Estimated by a model fitted to DFT

When ThIr5(0001) deposited on YB12(111) is calculated with surrogate r2SCAN+rVV10, the work of interfacial separation is 6.64 J/m^2.
When V3B2(110) deposited on Tm(10-11) is calculated with surrogate r2SCAN+rVV10, the work of interfacial separation is 3.9 J/m^2.
We ran surrogate r2SCAN+rVV10 on P-6m2 MoC(10-10) on F-43m InAs(111)A (remark: this method failed a lab check: work of separation) and found that its work of interfacial separation is 1.62 J/m^2.
When Fe2B(211) deposited on PrHg(110) is calculated with surrogate r2SCAN+rVV10, the work of interfacial separation is 2.73 J/m^2.
We ran surrogate r2SCAN+rVV10 on the PtCoO2(11−20)/TiAl(101) interface (remark: this method has passed no lab check, and failed one on pairs that react) and found that its work of separation (WoS) is 4.02 J/m^2.
When Li2PdO2(011) deposited on KErTe2(10-14) is calculated with surrogate r2SCAN+rVV10, the work of interfacial separation is 0.74 J/m^2.
We ran surrogate r2SCAN+rVV10 on Ru2Si(100) deposited on PdGe(011) and found that its work of interfacial separation is 3.47 J/m^2.
When HfS3(001) deposited on trigonal SiO2(01-11) is calculated with surrogate r2SCAN+rVV10, the work of interfacial separation is 0.18 J/m^2.
We ran surrogate r2SCAN+rVV10 on Fddd TiSi2(010) on P63/mmc V2AlC(0001) and found that its work of interfacial separation is 4.92 J/m^2.
When Pt2Si(100) deposited on Sm2O2Se(01-11) is calculated with surrogate r2SCAN+rVV10 (remark: this method failed a lab check: work of separation), the work of interfacial separation is 1.12 J/m^2.
We ran surrogate r2SCAN+rVV10 on LaPd3(110) deposited on Ba2ZnAs2(110) (remark: this method failed a lab check: work of separation) and found that its work of interfacial separation is 1.57 J/m^2.
We ran surrogate r2SCAN+rVV10 on the MoB(112)/Cr(110) interface (remark: this method has passed no lab check, and failed one on pairs that react) and found that its work of separation (WoS) is 4.36 J/m^2.